Values estimated by a neural network for materials that may not exist (not first-principles results)

* ReH2NCl2O4 (P-1): ML-r2SCAN electronic permittivity 3.00